crystal	symmetry	system	functional	CBM effective mass [m_e]
BaBi₂S₆Sn	R3, #146	-	ML-r2SCAN+rVV10	0.82
Br₁₅C₂₀NSe	P2₁, #4	-	ML-r2SCAN+rVV10	3.8
C₁₃H₁₅Br₄NO₄	Ima2, #46	-	ML-r2SCAN+rVV10	7.6
F₈MgRb₆	Fm3̄m, #225	-	ML-DFT (r2SCAN)	0.55
BeMgO₉P₂Sn	Pnma, #62	-	ML-r2SCAN+U	0.56
CdHgMg₃Se₅	P2₁, #4	carriers: both	ML-HSE06 with spin-orbit coupling where it matters, over all directions	0.206
SrYAuSe3	Cmcm	-	ML-r2SCAN+rVV10	0.52
C₁₆H₁₅N	P2₁, #4	-	ML-r2SCAN+rVV10	5.1
Lu₄O₆Se₆Sn₃	C2, #5	-	ML-DFT (r2SCAN)	0.31
C₁₇H₁₂BrClN₂O	P1̄, #2	-	ML-r2SCAN+rVV10	6.8
BrClHLi	Cm, #8	-	ML-r2SCAN+rVV10	0.46
BaYTiFeSb3O14	C2	-	ML-r2SCAN+U	7.6
O₈P₂SrTe	P2₁/c, #14	-	ML-DFT (r2SCAN)	3.3
F₈GeZn₂	C2/m, #12	-	ML-DFT (r2SCAN)	0.49
Au₂S₆Se₃	P1̄, #2	-	ML-r2SCAN+rVV10	0.77
BaSr2Ta3Te6N3	I4/mcm	-	ML-DFT (r2SCAN)	0.39
CeHgV2O8	I-4m2	-	ML-DFT (r2SCAN)	39
FKO₂Zn₂	Cmc2₁, #36	-	ML-DFT (r2SCAN)	0.38
InO₆RbSe₂	Pnma, #62	-	ML-DFT (r2SCAN)	0.78
K₂NpS₆Y₂	C2/m, #12	-	ML-r2SCAN+rVV10	7.2
BrClGe	P3m1, #156	-	ML-r2SCAN, without spin-orbit coupling	0.51
AtH₁₂C₁₄IO₁₀F₂	P2₁, #4	-	ML-r2SCAN+rVV10	8.1
Mn2Bi3O5Cl3	P-1	-	ML-r2SCAN+U+rVV10	0.68
NiO₅SnZr	Pma2, #28	-	ML-DFT (r2SCAN)	0.45
BaSn(BO3)2	R-3	-	ML-DFT (r2SCAN)	0.70
BiK₃La₂S₆	C2/m, #12	-	ML-r2SCAN+rVV10	1.15
As₄NbO₂₀Ta₃	Pm, #6	-	ML-DFT (r2SCAN)	1.59
BBe₂CuS₄	Pnma, #62	-	ML-r2SCAN+rVV10	0.63
Li2AsO4·H2O	P21	-	ML-DFT (r2SCAN)	1.21
CaCrO₆Te	Cc, #9	-	ML-r2SCAN+U	24.1
K3NbO4	P2/c	-	ML-r2SCAN+rVV10	2.11
C₁₆H₁₂I₂	R3̄m, #166	-	ML-r2SCAN+rVV10	1.87